Calculated results with some random noise added

Q: What does approximate r2SCAN give for S_O + V_O complex in the +2 charge state in SnO (tetragonal)?
A: The migration barrier (within the (0 0 1) plane) is 0.42 eV.

Task: estimate the approximate HSE06 result for interstitial Cu immediately neighbouring Ge at a site normally held by Si in α-quartz SiO2.
Answer: binding energy (positive if they attract) (Ge_Si(0) + Cu_i(+1) → Ge_Si–Cu_i(+1)) -0.26 eV